KCuTeF (P4/nmm, tetragonal)
functional: ML-r²SCAN
vibrational free energy (50 K): 25.6 meV/atom

Sr2AuAs (Fm-3m)
functional: ML-r²SCAN
vibrational free energy (50 K): 14.9 meV/atom

BaBe3Al4SiO12 (Fddd, orthorhombic)
functional: ML-r²SCAN
vibrational free energy (50 K): 95.7 meV/atom

KRbRhAuF8 (Pm, monoclinic)
functional: ML-r²SCAN
vibrational free energy (50 K): 44.8 meV/atom

Bi2Cd3Se6 (R-3m, rhombohedral)
functional: ML-r2SCAN+rVV10
vibrational free energy (50 K): 17.4 meV/atom

CuF4 (Fdd2, orthorhombic)
functional: ML-r²SCAN
vibrational free energy (50 K): 57.0 meV/atom

thoreaulite (SnTa2O6)
functional: ML-r²SCAN
vibrational free energy (50 K): 64.3 meV/atom

ordered NaIn0.5Al0.5Se2 (I-42m, tetragonal)
functional: ML-r²SCAN
vibrational free energy (50 K): 26.6 meV/atom

Mg3Tl2Se6 (P2/c, monoclinic)
functional: ML-r2SCAN+rVV10
vibrational free energy (50 K): 23.7 meV/atom

AgCd2GaSe4 (I-42m, tetragonal)
functional: ML-r2SCAN+rVV10
vibrational free energy (50 K): 22.8 meV/atom

Si2O(PO4)2 (C2/m, monoclinic)
functional: ML-r²SCAN
vibrational free energy (50 K): 107.8 meV/atom

Er2SiO4S (C2/c, monoclinic)
functional: ML-r²SCAN
vibrational free energy (50 K): 70.4 meV/atom

Hf14In7Co3SiC7 (P-4)
functional: ML-r²SCAN
vibrational free energy (50 K): 43.2 meV/atom

Ta14S5 (Pnma, orthorhombic)
functional: ML-r²SCAN
vibrational free energy (50 K): 33.8 meV/atom

BaSrAuSb (F-43m)
functional: ML-r2SCAN+rVV10
vibrational free energy (50 K): 11.1 meV/atom

BaBiCuTe2S (Cmcm, orthorhombic)
functional: ML-r2SCAN+rVV10
vibrational free energy (50 K): 17.6 meV/atom

FeS3O (P1, triclinic)
functional: ML-r2SCAN+rVV10
vibrational free energy (50 K): 50.8 meV/atom

Fe2Mn2O7 (Fd-3m, cubic)
functional: ML-r2SCAN+U
vibrational free energy (50 K): 72.8 meV/atom

Cs2SeS4 (Pnma, orthorhombic)
functional: ML-r²SCAN
vibrational free energy (50 K): 27.3 meV/atom

Zn2GaSb3O8 (C2/m)
functional: ML-r2SCAN+U
vibrational free energy (50 K): 59.1 meV/atom

Zn(SCN)2 (C2/c, monoclinic)
functional: ML-r2SCAN+rVV10
vibrational free energy (50 K): 88.2 meV/atom

TlPb2I5 (I4/mcm, tetragonal)
functional: ML-r2SCAN+rVV10
vibrational free energy (50 K): 9.0 meV/atom

NiCoAs4O12 (C2/c, monoclinic)
functional: ML-r2SCAN+U
vibrational free energy (50 K): 78.7 meV/atom

GdNp3Zn3O14 (Pm)
functional: ML-r²SCAN
vibrational free energy (50 K): 58.5 meV/atom